Estimates, from a fitted model

For each compound: ML-estimated formation enthalpy per atom [eV atom⁻¹]; ML-estimated highest phonon frequency [cm⁻¹]; ML-estimated melting point [kelvins]
GeZn3 | 0.00 201 557
intermetallic Au3Sn | -0.10 136 885
MnZnS2 (R-3m) | -1.01 333 1556
Ni7SSi8 | -0.45 445 1339
Ge3TeF16 | -2.39 777 463
BeSeS4 | -0.35 606 641
AlSi | 0.00 415 956
intermetallic Hf2FeNi | -0.39 224 1632